Estimates for ideal, clean interfaces

Calculations on fcc Th (100) on scheelite-type ZrGeO4 (001) with estimated r²SCAN+rVV10 (remark: this method failed a lab check: work of separation) yield an ideal work of separation (W_sep) of 3.21 J/m2.
With estimated r²SCAN+rVV10, we obtain for cubic SrTe (100) on orthorhombic Ag2BaSnSe4 (001) an ideal work of separation (W_sep) of 0.35 J/m2.
Calculations on Ag (001)/α-silicon nitride-type Si3N4 (10−10) with estimated r²SCAN+rVV10 (remark: this method failed its lab check) yield a separation work of 1.27 J/m2.
Calculations on CsCl-type SmRh (111) on η′-Cu6Sn5 (110) with estimated r²SCAN+rVV10 yield an ideal work of separation (W_sep) of 2.87 J/m2.
Calculations on orthorhombic Ag2GeS3 (110) on trirutile ZnSb2O6 (100) with estimated r²SCAN+rVV10 yield an ideal work of separation (W_sep) of 0.94 J/m2.
Calculations on Pm-3m LaSn3(110) on Pm-3m PrHg(111) with estimated r²SCAN+rVV10 yield an ideal work of separation (W_sep) of 2.07 J/m2.
With estimated r²SCAN+rVV10, we obtain for B2 TiTc (110) on fcc Pt (100) an ideal work of separation (W_sep) of 5.74 J/m2.
Calculations on P4/mmm Sr2Nb5O9(001) on P4/nmm AcOBr(001) with estimated r²SCAN+rVV10 (remark: this method failed a lab check: work of separation) yield an ideal work of separation (W_sep) of 0.61 J/m2.
Calculations on Pbcn Mo2C(010) on Pm-3m VRh3(110) with estimated r²SCAN+rVV10 yield an ideal work of separation (W_sep) of 4.76 J/m2.
Calculations on cubic Laves phase PrPt2 (111) on hexagonal Ta2GaC (0001) with estimated r²SCAN+rVV10 yield an ideal work of separation (W_sep) of 3.89 J/m2.
With estimated r²SCAN+rVV10, we obtain for tetragonal Sn (110) on cubic CdTe (111)B (remark: this method failed a lab check: work of separation) an ideal work of separation (W_sep) of 0.69 J/m2.
Calculations on tetragonal Ca4Sb2O (001) on orthorhombic BaCl2 (100) with estimated r²SCAN+rVV10 yield an ideal work of separation (W_sep) of 0.59 J/m2.
With estimated r²SCAN+rVV10, we obtain for tetragonal W2B (211) on cubic CuI (110) (remark: this method failed a lab check: work of separation) an ideal work of separation (W_sep) of 1.64 J/m2.
Calculations on Ag (111)/Ti-terminated Ti3AlC2 (0001) with estimated r²SCAN+rVV10 (remark: this method has passed no lab check, and failed one on pairs that react) yield a separation work of 3.29 J/m2.
Calculations on tetragonal Hf5Te4 (110) on tetragonal Mo2B (101) with estimated r²SCAN+rVV10 yield an ideal work of separation (W_sep) of 2.71 J/m2.
Calculations on R-3c Ti2O3(0001) on I4/mmm VNi3(112) with estimated r²SCAN+rVV10 yield an ideal work of separation (W_sep) of 2.7 J/m2.